Estimated by a model fitted to DFT

Rb$_2$Se(111) [Fm$\bar{3}$m]/Ac$_2$O$_3$(0001) [P$\bar{3}$m1] junction / ML-r2SCAN+rVV10 / work of separation W$_{sep}$ 0.2 J m⁻²
Nb$_2$Se(100) [C2/m]/Nb$_5$N$_6$(0001) [P6$_3$/mcm] junction / ML-r2SCAN+rVV10 / work of separation W$_{sep}$ 1.72 J m⁻²